compound & symmetry & system & theory & heat of solution from its element [eV] \\
\hline
A15 W & - & dilute-limit Ag incorporation & ML-r2SCAN & 2.36 \\
Sb & C2/m & dilute Al solute & ML-r²SCAN+rVV10 & 0.28 \\